Estimates for ideal, clean interfaces

{"formula": "AuSn(0001) [P63/mmc] on top of LaMg2(111) [Fd-3m]", "xc": "estimated r2SCAN+rVV10", "ideal work of separation (W_sep) [J m-2]": 3.04}
{"formula": "Pnma LaFeO3(100) on R-3m NaLuS2(10-14)", "xc": "estimated r2SCAN+rVV10", "ideal work of separation (W_sep) [J m-2]": 0.92}
{"formula": "Ir(110) [Fm-3m] on top of PdHg(110) [P4/mmm]", "xc": "estimated r2SCAN+rVV10", "ideal work of separation (W_sep) [J m-2]": 3.27}
{"formula": "AlAs(100) [F-43m] on top of K2Te(110) [Fm-3m]", "xc": "estimated r2SCAN+rVV10", "ideal work of separation (W_sep) [J m-2]": 0.91}
{"formula": "IrO2(110) [P42/mnm] on top of MoO2(010) [P21/c]", "xc": "estimated r2SCAN+rVV10", "ideal work of separation (W_sep) [J m-2]": 2.1}
{"formula": "Mo(110) [Im-3m] on top of CuInSe2(101) [I-42d]", "xc": "estimated r2SCAN+rVV10", "remark": "this method failed a lab check: work of separation", "ideal work of separation (W_sep) [J m-2]": 2.61}
{"formula": "GeO2(10-11) [P3121] on top of Ca2SiO4(100) [Pnma]", "xc": "estimated r2SCAN+rVV10", "ideal work of separation (W_sep) [J m-2]": 1.19}
{"formula": "Pm-3m SrTiO3(110) on Fm-3m CdF2(110)", "xc": "estimated r2SCAN+rVV10", "ideal work of separation (W_sep) [J m-2]": 1.43}
{"formula": "R-3m LiPb(11-20) on Pnma HfSi(001)", "xc": "estimated r2SCAN+rVV10", "ideal work of separation (W_sep) [J m-2]": 1.43}
{"formula": "TmMg(100) [Pm-3m] on top of Sm2O2S(01-11) [P-3m1]", "xc": "estimated r2SCAN+rVV10", "remark": "this method failed a lab check: work of separation", "ideal work of separation (W_sep) [J m-2]": 2.18}
{"formula": "TaN(100) [Fm-3m] on top of LaTaO4(001) [P21/c]", "xc": "estimated r2SCAN+rVV10", "remark": "this method failed a lab check: work of separation", "ideal work of separation (W_sep) [J m-2]": 1.12}
{"formula": "K(100) [Im-3m] on top of Sc2C(0001) [P-3m1]", "xc": "estimated r2SCAN+rVV10", "ideal work of separation (W_sep) [J m-2]": 0.71}
{"formula": "BeS(110) [F-43m] on top of Sr3SiO(100) [Pnma]", "xc": "estimated r2SCAN+rVV10", "ideal work of separation (W_sep) [J m-2]": 0.68}
{"formula": "Ti2AlC(0001) [P63/mmc] on top of Ba5Sb4(201) [Cmce]", "xc": "estimated r2SCAN+rVV10", "remark": "this method failed a lab check: work of separation", "ideal work of separation (W_sep) [J m-2]": 1.9}
{"formula": "Ti5Al2C3(0001) [R-3m] on top of WN(0001) [P-6m2]", "xc": "estimated r2SCAN+rVV10", "ideal work of separation (W_sep) [J m-2]": 6.52}
{"formula": "V8N(100) [P42/mnm] on top of LiB3O5(100) [Pna21]", "xc": "estimated r2SCAN+rVV10", "remark": "this method failed a lab check: work of separation", "ideal work of separation (W_sep) [J m-2]": 1.71}